ML estimates

Calculations on a native O interstitial (O(i)) in Cd2ZnO3 (space group Imm2, no. 44) with ML-hybrid DFT (HSE06) (remark: further charges may be stable) yield a trap level Et − Ev (+1/0) of 0.61 eV.